* PtZr2MgY4O13 in P-1, no. 2: ML-DFT-r2SCAN speed of sound (longitudinal) 6.68 km/s